Estimated by a model fitted to DFT

Calculations on a nearest-neighbor P(O)–Al(Hf) pair in baddeleyite-type HfO2 with ML-predicted hybrid DFT (HSE06) (remark: shallow levels aren't counted) yield a transition level below conduction band (+6/+4) of 4.48 eV.